Values estimated by a neural network for possibly hypothetical materials (not simulated directly).

According to ML-r2SCAN+rVV10, a-Sn0.08Ge0.52Sb0.28S0.12 (remark: a learned potential made the glass) has a per-atom formation energy of 0.1 eV per atom. According to ML-r²SCAN, amorphous Fe45B28Zr21P6 (remark: a learned potential made the glass) has a per-atom formation energy of -0.2 eV per atom.